Neural-network predictions for materials that may not exist (not first-principles results)

| Compound | Symmetry | Case | Theory | Result |
|---|---|---|---|---|
| CaSiAs2O8 | No. 12 | (11-2) slab | ML-DFT-r2SCAN | predicted forbidden gap width at the crystal surface 3.76 eV |
| CrLaBaTeO6 | No. 7 | - | ML-r2SCAN+U | C33 229 GPa |
| Al4Pt3RuY2 | No. 115 | - | ML-DFT-r2SCAN | C33 191 GPa |
| GaInMnF6 | No. 149 | - | ML-r2SCAN+U | hydrostatic pressure coefficient of the energy gap -155 meV/GPa |
| Hf16Zr2Ga2Fe8Rh | P3m1 | - | ML-DFT-r2SCAN | magnitude of the spin polarization at the Fermi level 1.2 % |
| WNiCa2O6 | No. 5 | - | ML-DFT-r2SCAN | θ_CW -52 K |
| BiAlAgS4 | No. 74 | - | ML-DFT-r2SCAN | plasma frequency along the direction where it is lowest 1.69 eV |
| C4H6O7Pr | No. 160 | - | ML-r2SCAN and r2SCAN+rVV10 | electronic polarizability volume 17.4 Å³ per formula unit |